Machine-learning estimates, not calculations

| compound | system | method | binding energy Eb (isolated defects minus complex) for (Li_Zr-Hᵢ)⁺ from Li_Zr⁰ + Hᵢ⁺ [eV] |
|---|---|---|---|
| baddeleyite (zirconium oxide) | complex of a Li substitutional on Zr and the H interstitial | ML-HSE06 | 0.74 |